Estimates for ideal, clean interfaces

surrogate r2SCAN+rVV10 predicts that Cr3C (011) (Pnma)/yttrium scandate (100) (Pnma) (remark: this method failed a lab check: work of separation) has an interface separation energy of 2.51 J/m2.
surrogate r2SCAN+rVV10 gives silver (110) (Fm-3m)/Cu2SiS3 (010) (Cc) (remark: this method failed a lab check: work of separation) an interface separation energy of 1.02 J/m2.
surrogate r2SCAN+rVV10 gives silver sulfate (011) (Fddd)/copper indium diselenide (110) (I-42d) an interface separation energy of 0.84 J/m2.
surrogate r2SCAN+rVV10 predicts that rhenium (0001) (P6_3/mmc)/Zr5Al3C (0001) (P6_3/mcm) has an interface separation energy of 4.4 J/m2.
surrogate r2SCAN+rVV10 predicts that P21/c NdSe2(100) on P4mm BaTiO3(110) has an interface separation energy of 1.08 J/m2.
surrogate r2SCAN+rVV10 predicts that potassium sulfide (110) (Fm-3m)/lanthanum aluminate (11-20) (R-3c) has an interface separation energy of 0.76 J/m2.
surrogate r2SCAN+rVV10 predicts that Cmcm FeAl6(111) on I4/mcm W5Si3(110) has an interface separation energy of 3.58 J/m2.
surrogate r2SCAN+rVV10 predicts that Pm-3m ThTe(111) on Fd-3m PrMg2(111) has an interface separation energy of 1.73 J/m2.
surrogate r2SCAN+rVV10 predicts that Mo3B2 (100) (P4/mbm)/potassium chloride (110) (Fm-3m) (remark: this method failed a lab check: work of separation) has an interface separation energy of 0.9 J/m2.
surrogate r2SCAN+rVV10 predicts that Pm-3m MgAu(100) on P-3m1 MgBr2(0001) (remark: this method failed a lab check: work of separation) has an interface separation energy of 0.28 J/m2.
surrogate r2SCAN+rVV10 predicts that ruthenium aluminide (110)/yttrium monosilicide (111) (remark: this method has passed no lab check, and failed one on pairs that react) has a work of interfacial separation per unit area of 3.08 J/m2.
surrogate r2SCAN+rVV10 predicts that Fm-3m Cu(100) on P42/n Zr3Ge(100) has an interface separation energy of 3.4 J/m2.